All results below come from a machine-learned surrogate that estimates what the named method would give; none is a calculation or measurement. Some random noise has been added.

Estimated interfacial dopant segregation energy for one Cu atom in an interstitial position at the interface of Ni2Ge on Ge(110) (remark: an idealized interface) (surrogate r2SCAN): about -1.3 eV.
Going by surrogate r2SCAN, the segregation energy (minimum dopant energy over interface sites minus its energy within the semiconductor) for interstitial S at the buried interface of LaPd3-covered Si(001) (remark: an idealized interface) should be about -2.46 eV.
Surrogate r2SCAN | the Ni_i defect located at the Ge(110)/YSi boundary (remark: an idealized interface) | segregation energy (energy change on moving the dopant from inside the semiconductor to its most stable interface site) | -2.2 eV
The surrogate r2SCAN prediction for the segregation energy of Zn on a host lattice site at the interface of AuCu on Ge(110) (remark: an idealized interface) is -1.3 eV.
For Te at a site normally held by Si sitting between the Al film and the SiGe(001) surface (remark: an idealized interface), we find the surrogate r2SCAN bulk-to-interface transfer energy (dopant energy at the best interface site minus that in the semiconductor) to be -1.1 eV.
The surrogate r2SCAN result for the minimum segregation energy (interface minus semiconductor interior, at the most favourable site) of Mg substituting for Si at the interface that Si(110) forms with Pt (remark: an idealized interface) is about -4.0 eV.
